Estimated by a model fitted to DFT

According to surrogate HSE06, Sn at a site normally held by Ga and Mo substituting for Ga on neighbouring sites in monoclinic Ga2O3 has a binding energy in the neutral charge state of -0.03 eV.
At the ML-HSE06 level, the Cu_i-N_i complex in monoclinic HfO2 in P21/c shows a binding energy of the -4 complex of 0.13 eV.
According to ML-HSE06, Mg on Ga's site next to Mg on Ga's site in zinc-blende GaAs has an equilibrium binding energy at mid-gap of -0.32 eV.
At the surrogate HSE06 level, C on O's site next to Sb on Al's site in α-Al2O3 shows a E_B (neutral) of 4.36 eV.
According to ML-estimated HSE06, the 1NN complex of the Ti-on-In substitution with C substituting for In in CuAu-I ordered InGaAs2 in P-4m2 (an ordered alloy) has a pair binding energy (C_In(+1) + Ti_In(+1) → C_In–Ti_In(+2)) of -0.19 eV.
At the ML-estimated HSE06 level, the Ga_Zn-N_i pair in wurtzite ZnO in P63mc shows a pair binding energy for a Fermi level at the valence band's top of -1.03 eV.
According to ML-predicted HSE06, a nearest-neighbor pair of Si replacing a N atom and Ge at a Ga site in wurtzite GaN has an association energy for Ge_Ga(+1) + Si_N(+1) → Ge_Ga–Si_N(+2) of -0.09 eV.
At the ML-estimated HSE06 level, interstitial vanadium complexed with interstitial Ni in tetragonal SrTiO$_3$ shows a binding energy E$_b$ (positive if bound) for Fermi level at the host's own trapped hole's level of -0.07 eV.
According to ML-HSE06, a nearest-neighbor pair of a Cu atom at an interstitial site and Ge substituting for Si in α-quartz SiO2 has a binding energy associated with Ge_Si(0) + Cu_i(+1) → Ge_Si–Cu_i(+1) of 0.1 eV.
According to ML-HSE06, the Zn-on-Si substitution and one O atom in an interstitial position on neighbouring sites in 4H-SiC has a neutral complex dissociation energy of 1.44 eV.
At the ML-estimated HSE06 level, a single Fe interstitial adjacent to the Si-on-O substitution in bixbyite In2O3 shows an association energy for Si_O(+2) + Fe_i(+2) → Si_O–Fe_i(+4) of -0.04 eV.
At the ML-predicted HSE06 level, the C interstitial adjacent to Pd at a site normally held by Si in diamond cubic Si shows a binding energy (positive if they attract) (Pd_Si(0) + C_i(0) → Pd_Si–C_i(0)) of 1.6 eV.
At the surrogate HSE06 level, the C_Zr-Cu_Zr pair in monoclinic ZrO2 in P21/c shows a fixed-charge binding energy for C_Zr(+2) + Cu_Zr(+1) → C_Zr–Cu_Zr(+3) of 1.21 eV.
At the estimated HSE06 level, Nb on Ti's site next to Sc on Ti's site in rutile TiO2 in P42/mnm shows a fixed-charge binding energy (q = -1) of 0.02 eV.
According to ML-HSE06, a complex of As replacing a Ge atom and Ca at a Ge site in diamond-cubic Ge in Fd-3m has a binding energy associated with As_Ge(+1) + Ca_Ge(-2) → As_Ge–Ca_Ge(-1) of 1.12 eV.
According to estimated HSE06, Mn substituting for Al beside Ca on the Al site in 2H-AlN has a defect-pair binding energy for Ca_Al(0) + Mn_Al(+1) → Ca_Al–Mn_Al(+1) of 0.98 eV.